Machine-learning estimates, not calculations

Al2O3 in C2/m, Lu_Al–V_Al complex in the -3 charge state, θ-phase by surrogate HSE06 => long-range migration barrier 2.73 eV